Predictions of a model fitted to DFT for possibly hypothetical materials (not calculations).

Compound  Symmetry  System  Method  Remark  Result
a-ZnSnO<sub>x</sub> (Zn:Sn = 83:17)  -  -  ML-r2SCAN+rVV10  a learned potential made the glass  E-modulus 101 GPa
Cu2ZnSiS4  I-42m  Li on Zn's site  ML-r2SCAN with HSE06 band edges  further charges may be stable  acceptor level (0/1−) above E<sub>v</sub> 0.14 eV